Surrogate-model predictions for materials that may not exist:

crystal & symmetry & system & theory & remark & result \\
\hline
Ca3B2GeSi & #44 & - & ML-hybrid DFT (HSE06) & - & estimated band gap 0.00 eV \\
(3 0 1) Cd2Mn5Si surface & #139 & - & ML-DFT (r2SCAN) & - & work function 4.26 eV \\
SnMgAs2 & #122 & carriers: electrons & ML-HSE06 with spin-orbit coupling where it matters, over all directions & - & mean electron mass 0.102 electron masses \\
amorphous Ti66P19Ge15 oxide & - & - & ML-DFT (r2SCAN) & a learned potential made the glass & static dielectric constant 16.1 \\
ordered Mg0.125Zn0.875O & #216 & Mg_{i} diffusion, ion charge: 2, path: the easiest & ML-HSE06 on a learned potential's paths & - & migration barrier 1.21 eV \\
SiSnRh8S16 & #4 & - & ML-DFT (r2SCAN) & - & hole mass 2.96 m_e \\
Rb2Ra2(SO4)3 & P213 & - & ML-hybrid DFT (HSE06) & without LO-TO splitting & top optical phonon 1204 cm⁻¹ \\
TmBiSbIrO6 & Pnma & - & ML-r²SCAN+U & - & hole mass 2.18 m_e \\
Cu7H10C10Br2N15 & #2 & - & ML-r²SCAN+rVV10 & - & hole mass 7.9 m_e \\
Y12MgCo6 & P-42m & (100) surface & ML-RPBE & - & adsorption energy of S by RPBE -3.49 eV \\
a-Si–As–Te–Se (8 at.% Si, 31 at.% As, 49 at.% Te and 12 at.% Se) & - & - & an ML model of a learned potential & - & density 4.90 g/cm³ \\
amorphous Zr82Ti18 oxide & - & - & ML-r²SCAN+rVV10 & a learned potential made the glass & Young's modulus 139 GPa \\
interface of LaAl0.5Sc0.5O3 with CaHf0.75Ti0.25O3, pseudomorphic on Ba0.5Pb0.5TiO3(001) & - & - & an ML model of a dielectric-dependent hybrid + SOC & this method failed a lab check & electron barrier from the first layer into the second -1.60 eV \\
PaCsI6 & #12 & - & ML-r²SCAN+rVV10 & - & hole mass 1.43 m_e \\
interface of InGaAs (In fraction 0.3125) with AlGaAs (Al fraction 0.875), pseudomorphic on Ge(110) & - & - & ML-HSE06 + SOC & this method failed a lab check & hole barrier from the first layer into the second 0.67 eV \\
NbMg2N3 & #15 & T = 300 K & ML-DFT (r2SCAN) & - & isotopically pure lattice thermal conductivity 21.3 W/(m K) \\